Predictions of a model fitted to DFT for possibly hypothetical materials.

formula  space group  case  method  remark  result
CaSrBeP2  Cmc21  at 300 K  ML-r2SCAN+rVV10  -  isotopically pure lattice thermal conductivity 4.4 W/(m K)
Cu(111) bonded to Ta2Si(101) (CuAl2 structure)  -  -  ML-r2SCAN+rVV10  this method failed a lab check  work of separation 3.72 J/m²
Y6Ge3AsSi2  C2/m  -  ML-r²SCAN  -  formation energy -1.05 eV/atom
orthorhombic HfSn  Pnma  tin vacancy hopping, path: the easiest  ML-r2SCAN on a learned potential's paths  -  migration barrier 0.61 eV
non-crystalline Al0.58Ba0.28La0.14OxNy (N/(N+O) = 0.32)  -  -  ML-r²SCAN  a learned potential made the glass  static dielectric constant 14.2
amorphous Si46C28B15N11 at 2.307 g/cm³  -  -  ML-r²SCAN  a learned potential made the glass  static dielectric constant 13.2
monoclinic CuPdSe4  P2_1/c  -  ML-r²SCAN  -  formation energy -0.20 eV/atom
tetragonal ONi5Ir4(201) surface  P4/mmm  -  ML-r²SCAN  -  adsorption energy of N by r2SCAN -0.63 eV
trigonal La2ZnO6  P-31m  -  ML-r²SCAN  without LO-TO splitting  highest zone-center phonon 812 cm-1
Cu alloyed with Tc (T = 700 K)  -  -  ML-r²SCAN  -  free energy of segregation to grain boundaries -0.30 eV
monoclinic Sr4SeO3(31-1) surface  C2/m  -  ML-r2SCAN+rVV10  -  surface energy 0.61 J/m2
film of crystalline MoV on a-HfO2  -  -  ML-r²SCAN  a learned potential made the glass  unrelaxed work of separation 2.90 J/m²
tetragonal Ti5RhPt2  P-4m2  -  ML-r²SCAN  -  bulk modulus 188 GPa
rock-salt PdH  -  -  ML-r²SCAN  -  shear modulus 37.3 GPa
tetragonal C35H4  P-42m  -  ML-r2SCAN, from the Fermi surface  -  mean plasma frequency 3.14 eV
La3Sn  Pm-3m  (111) surface  ML-r²SCAN  -  adsorption energy of CO by r2SCAN -2.38 eV